Ba2PbAs2Se8(10-11) surface in R-3m, rhombohedral; ML-GGA-PBEsol; ionisation energy: 4.86 eV
TaBaRbO4 in P4/nmm, tetragonal; ML-r2SCAN+rVV10; formation energy from the elements: -3.05 eV/atom
Cs2SbTe3 in Immm, orthorhombic; ML-r2SCAN+rVV10; estimated bandgap energy: 0.00 eV
Ho4PdO7 in P-1; ML-r²SCAN; K0: 156 GPa